Estimates, from a fitted model

# ML-estimated direct band gap [eV]; ML-estimated thermal conductivity λ [W/m·K]; ML-estimated forbidden gap [electron volts]
Li2HfO3 = 5.78 3.88 5.85
CoAgSe2 = 0.73 4.44 0.42
Re2Sn2O7 = 1.17 5.8 1.18
Sn0.83In0.17S = 1.43 0.75 1.27
SrTmAgSe3 = 2.44 1.03 2.18
Sn2PdCl6 = 2.81 0.88 2.42
EuSe3 = 0.91 2.49 0.83
InP0.963Bi0.037 = 1.36 18.9 1.18